At the ML-r2SCAN level, Ag1 Ga5 Se8 (space group P-42m) shows a static relative permittivity of 10.3.

According to ML-r2SCAN, Ba1 Co8 Mo4 N6 (space group P4/mmm) has an elastic shear modulus of 87 GPa.

According to ML-r2SCAN, Sr5Zn3Cu2O9 (space group Cc) has a hole effective mass mp* of 11.7 m₀.

At the ML-r²SCAN+rVV10 level, two-layer Ni2SbTe2 (remark: this method failed a lab check) shows a work of separation of 0.423 J/m².

According to an ML model of a dielectric-dependent hybrid + SOC, the Sr0.5Ca0.5TiO3–Ca0.5Pb0.5SnO3 heterointerface on SrTiO3(001) (remark: this method failed a lab check) has a CBO (second layer − the first layer) of 0.60 eV.

According to ML-r2SCAN, amorphous Si78Ta17La5 oxynitride with 39% N (remark: a learned potential made the glass) has an energy of formation (E_form) of -2.13 eV/atom.

According to ML-r2SCAN, Ge6 Hf10 N1 (space group P-31m) has an elastic shear modulus of 96 GPa.

At the ML-r²SCAN+D3 level, a-S59Ge30Se11 (remark: a learned potential made the glass) shows an energy of formation (E_form) of -0.23 eV/atom.

According to ML-r²SCAN+rVV10 with HSE06 band edges, BaZrO3(110) (Pm-3m)/BaZnOS(110) (Cmcm), coincidence cell 2 has a VBO (film − the substrate) of -1.85 eV.

At the ML-r²SCANh level, Li2 O4 Te1 (space group P4_122) shows a static relative permittivity of 8.4.

At the ML-r²SCAN+rVV10 with HSE06 band edges level, a PtTe contact to GaS monolayer (remark: this method failed a lab check) shows an electron injection barrier of 1.18 eV.

According to ML-r²SCAN+rVV10, O5 Sr4 Zn1 (space group R-3m) has a B0 of 100 GPa.

At the ML-r2SCAN level, Ba4 Ga14 Mg3 Pd35 Zr7 (space group Imm2) shows an elastic shear modulus of 40.2 GPa.

According to ML-HSEsol, Br24 Cl8 Hg7 Mg1 Rb16 (space group Cm) has a predicted bandgap of 3.65 eV.

At the ML-r2SCAN level, the neutral cobalt vacancy in Co12 Fe3 Pt2 Ru2 (space group I4/mmm) (Co-rich) shows an E_form of 1.51 eV.

According to ML-r2SCAN, a (010)-oriented C1 Ti1 V2 surface (space group Cmmm) has a WF of 3.99 eV.